The following values are all machine-learning estimates of the named functional's results, rather than calculations or measurements. Some random noise has been added.

What does estimated HSE06 give for the incremental binding energy (separate cluster and interstitial minus the combined complex, all neutral) of the copper interstitial bound to a vacancy with two Bi on neighbouring lattice sites in Si? about 2.6 eV.
[estimated r2SCAN] The relaxed work of separation (impurity left on the energetically preferred surface) for Sn (100) on SnO (001) (litharge type) with 8.5e14 hydrogen atoms per square centimetre where the two meet (remark: not checked against measurements) is 0.0 J m⁻².
Estimated HSE06 puts the total association energy (energy released when the vacancy and all dopants come together, all species neutral) for a single Zn3MgV defect in diamond cubic silicon at about 6.66 eV.
Estimated r2SCAN predicts the interfacial work of separation (both surfaces relaxed, impurity retained by the one that binds it more strongly) for the Rh (111)/Li2O (111) (antifluorite type) boundary decorated with 6.2e14 oxygen atoms per square centimetre (remark: not checked against measurements) to be about 0.6 J m⁻².
In the case of the Ir (111)/YF3 (111) (β-YF3 type) stack with 8.4e14 atoms/cm² of hydrogen between the layers (remark: not checked against measurements), the interfacial work of separation (both surfaces relaxed, impurity retained by the one that binds it more strongly) from estimated r2SCAN is 0.18 J m⁻².
The estimated HSE06 binding energy of the complex (energy released on pairing) for neutral defects for Bi on O's site next to Bi on O's site in theta-Al2O3 (C2/m) is 0.5 eV.
Estimated relaxed separation work (lower of the values for leaving the impurity on the film or on the substrate) for Cr (110) on Ta2C (01-11) (anti-CdI2 type) with 10.3 atoms/nm² of chlorine trapped beneath the film (remark: this method has passed no lab check, and failed one on pairs that react) (estimated r²SCAN+rVV10): about 1.1 J m⁻².
